Yb3Ge5 on a diamond(001) substrate was studied in ML-r²SCAN with HSE06 band edges (remark: this method failed a lab check), where its Schottky barrier height for electrons equals 4.5 eV. Within ML-r²SCAN+rVV10, CsGdCdTe3 (Cmcm) (at 300 K) is found to have a k_L (no isotope scattering) of 1.0 W/m-K. O on S's site in Ag2GaAlS4 (I-4) (in the growth that favours it most) was studied in ML-r²SCAN with HSE06 band edges (remark: further charges may be stable), where its formation energy for E_F in the middle of the band gap equals 1.4 eV. ordered In0.5Ga0.5Sb2 (C2/m) was studied in ML-r²SCAN+rVV10, where its modulus of elasticity in shear equals 18 GPa. Sb(0001) deposited on BaO-ended BaSnO3(001) (cubic perovskite type) was studied in ML-r²SCAN+rVV10 with HSE06 band edges, where its Schottky barrier height for electrons equals 0.6 eV. Within an ML model of a learned potential, a-Ge–Te (22 at.% Ge and 78 at.% Te) is found to have a mass per unit volume of 5.4 g cm⁻³. Within ML-r²SCAN with HSE06's shift, a-ZrLaTaOx (Zr:La:Ta = 49:27:24) (remark: a learned potential made the glass; this method failed a lab check) is found to have an estimated Tauc-plot optical bandgap of 5.0 eV. Within ML-r²SCAN, MnO2 (P42/mnm) (at 300 K) is found to have a k_L (no isotope scattering) of 62 W/m-K. Within ML-r²SCAN, V_Te⁰ in Cs3BiAs6Te12 (P-3) (Te-rich) is found to have a formation energy E_f of 1.1 eV. Within ML-r²SCAN, LiYGa (F-43m) is found to have a bulk modulus of 44 GPa. Within ML-HSE06, As on Te's site in La2Zn6BiTe3As7 (P21) (remark: further charges may be stable) is found to have a (0/1−) defect level above the top of the valence band of 0.0 eV. Within ML-r²SCAN, Dy2PbC(10-14) surface (R-3m) is found to have a surface formation energy of 1.0 J m⁻². Within ML-HSE06 on a learned potential's paths, Ca migration by the vacancy mechanism in Ba3CaTiWO9 (P63mc) (charge: 2, path: the easiest) is found to have a migration barrier of 1.9 eV. The (110) surface of Na4InAlTa2O10 (Pmc21) was studied in ML-r²SCAN, where its E_vac − E_VBM equals 5.3 eV. Within ML-r²SCAN+U, AcRuO4 (I4_1/amd) is found to have a m_h of 4 m_e. Within ML-r²SCAN, Sm2ZrS4 (C2/m) is found to have a bulk modulus of 74 GPa.